Surrogate-model predictions

[ML-r2SCAN+rVV10] orthorhombic Cu2GeTe3 (010) deposited on hexagonal NiAs (10-11): interfacial work of separation = 1.01 J/m²
[ML-r2SCAN+rVV10] rhombohedral Ti8C5 (01-12) deposited on cubic Na2Te (111) (remark: this method failed a lab check: work of separation): interfacial work of separation = 0.59 J/m²